| Compound | Space group | Functional | Phonon free energy at 600 K [meV/atom] |
|---|---|---|---|
| NiV₂O₁₀Se₂ | P1̄ | ML-r2SCAN+U | -31 |